CuMoO4 (No. 12)
functional: ML-r²SCAN+U
log moment slope with log volume: 0.07

Ag3NiF6 (No. 14)
functional: ML-r²SCAN+U
log moment slope with log volume: 0.07

CdV3O4F4 (No. 6)
functional: ML-r²SCAN+U
log moment slope with log volume: 0.12

MnTi4S8 (No. 12)
functional: ML-r²SCAN
log moment slope with log volume: 0.72

Mo2Ir5Pd5 (No. 65)
functional: ML-r²SCAN
log moment slope with log volume: 7.87

Eu3Er3AlBO12 (No. 1)
functional: ML-r²SCAN
remark: 4f moments left out
log moment slope with log volume: 0.12

VMn2P12 (No. 15)
functional: ML-r²SCAN
log moment slope with log volume: 2.59

Os7Ir3 (No. 12)
functional: ML-r²SCAN
log moment slope with log volume: 6.31

Zr4MnCu2AsF22 (No. 2)
functional: ML-r²SCAN
log moment slope with log volume: 0.00

CeIrGe3 (No. 107)
functional: ML-r²SCAN
log moment slope with log volume: 0.85

CrO(AsO4) (No. 14)
functional: ML-r²SCAN+U+rVV10
log moment slope with log volume: 0.24

Co4LaCrTi4O15 (No. 65)
functional: ML-r²SCAN+U
log moment slope with log volume: 0.17

NaMnAsSe3 (P4322)
functional: ML-r²SCAN
log moment slope with log volume: 0.16

RaCuCoF6 (Pm)
functional: ML-r²SCAN+U
log moment slope with log volume: 0.04

TaVZnIr (No. 47)
functional: ML-r²SCAN
log moment slope with log volume: 2.80

mullite-type YMn2O5
functional: ML-r²SCAN+U
log moment slope with log volume: 0.28

Mg2V3O8 (No. 186)
functional: ML-r²SCAN+U
log moment slope with log volume: 0.35

V5Al (Cmmm)
functional: ML-r²SCAN
log moment slope with log volume: 5.17

Ni5Ga (No. 65)
functional: ML-r²SCAN
log moment slope with log volume: 1.43

Sr5Ca2La14Fe (P4/mmm)
functional: ML-r²SCAN
log moment slope with log volume: 0.96

Mn3CoPt3 (No. 166)
functional: ML-r²SCAN
log moment slope with log volume: 0.44

IrPt3 (No. 123)
functional: ML-r²SCAN
log moment slope with log volume: 7.92

C18H32MnN2O8Lu2 (P-1)
functional: ML-r²SCAN+rVV10
log moment slope with log volume: 0.00

MoNi12Al3 (No. 123)
functional: ML-r²SCAN
log moment slope with log volume: 1.73